Surrogate-model predictions

Compound  Method  Work of separation [J/m²]
TaGe2(10-10)/YZn(100)  ML-predicted r2SCAN+rVV10  3.06
SrPd2(100)/Pd13Te3(100)  ML-predicted r2SCAN+rVV10  2.88